Estimates for ideal, clean interfaces

ML-estimated r2SCAN+rVV10 predicts that cubic gallium nitride (110) on top of orthorhombic silver(III) oxide (010) has a work of separation of 2.65 J/m2.
ML-estimated r2SCAN+rVV10 predicts that orthorhombic Ti3B4(001) on top of marcasite-type copper diselenide (001) has a work of separation of 3.23 J/m2.
ML-estimated r2SCAN+rVV10 gives Cmcm BaPd(010) on P63/mmc Tm(10-11) a work of separation of 1.45 J/m2.
ML-estimated r2SCAN+rVV10 gives rhombohedral RbErS2(0001) on top of cubic yttrium nitride (100) a work of separation of 0.17 J/m2.
ML-estimated r2SCAN+rVV10 predicts that cubic aluminum arsenide (110) on top of cubic calcium fluoride (110) has a work of separation of 1.17 J/m2.
ML-estimated r2SCAN+rVV10 predicts that Pnma SrNbO3(100) on Imma NiFe2O4(100) [spinel (110)] (remark: this method failed a lab check: work of separation) has a work of separation of 3.14 J/m2.
ML-estimated r2SCAN+rVV10 predicts that rhombohedral molybdenum diboride (10-14) on top of rhombohedral KErS2(10-14) (remark: this method failed a lab check: work of separation) has a work of separation of 1.11 J/m2.
ML-estimated r2SCAN+rVV10 gives tetragonal thorium oxysulfide (001) on top of tetragonal tin monoxide (001) a work of separation of 0.68 J/m2.
ML-estimated r2SCAN+rVV10 gives P63/mcm Hf5Al3N(10-10) on Immm LiC(101) (remark: this method failed a lab check: work of separation) a work of separation of 1.16 J/m2.
ML-estimated r2SCAN+rVV10 gives rhombohedral diyttrium carbide (0001) on top of bcc sodium(110) a work of separation of 0.96 J/m2.
ML-estimated r2SCAN+rVV10 gives trigonal selenium(10-10) on top of tetragonal copper indium sulfide (101) a work of separation of 0.4 J/m2.
ML-estimated r2SCAN+rVV10 gives trirutile zinc antimonate (100) on top of cubic calcium sulfide (100) a work of separation of 0.69 J/m2.
ML-estimated r2SCAN+rVV10 predicts that tetragonal CuAu(001) on top of orthorhombic ruthenium diboride (110) has a work of separation of 3.54 J/m2.
ML-estimated r2SCAN+rVV10 predicts that Fm-3m HfN(100) on Im-3m Nb(100) has a work of separation of 4.84 J/m2.
ML-estimated r2SCAN+rVV10 predicts that Fd-3m LaRu2(111) on Cmcm ScSi(010) has a work of separation of 2.24 J/m2.
ML-estimated r2SCAN+rVV10 predicts that cubic Sc3InN(110) on top of hexagonal molybdenum ditelluride (0001) (remark: this method failed a lab check: work of separation) has a work of separation of 1.15 J/m2.
ML-estimated r2SCAN+rVV10 predicts that ZrSi2-type hafnium digermanide (021) on top of double perovskite tricalcium tungstate (010) (remark: this method failed a lab check: work of separation) has a work of separation of 1.03 J/m2.
ML-estimated r2SCAN+rVV10 predicts that orthorhombic Ba2ZnSb2(011) on top of hexagonal molybdenum disulfide (0001) has a work of separation of 0.38 J/m2.
ML-estimated r2SCAN+rVV10 gives a cerium(111)/CuAl2-type ditantalum boride (101) stack (remark: this method has passed no lab check, and failed one on pairs that react) a work of separation of 3.58 J/m2.
ML-estimated r2SCAN+rVV10 gives Pm-3m HoHg(110) on P4/mbm Nb3Si2(100) a work of separation of 2.86 J/m2.
ML-estimated r2SCAN+rVV10 gives hexagonal magnesium diboride (0001) on top of hexagonal aluminum diboride (0001) a work of separation of 5.06 J/m2.
ML-estimated r2SCAN+rVV10 gives CoAl(110) on TiO2-ended BaTiO3(001) (cubic perovskite structure) (remark: this method failed a lab check: a work of adhesion's change between two substrates) a work of separation of 1.84 J/m2.
ML-estimated r2SCAN+rVV10 gives WC-type molybdenum phosphide (0001) on top of cubic zinc selenide (110) (remark: this method failed a lab check: work of separation) a work of separation of 2.58 J/m2.
ML-estimated r2SCAN+rVV10 predicts that α-Pt2Si(100) on top of cubic Mo3Ge(110) has a work of separation of 4.32 J/m2.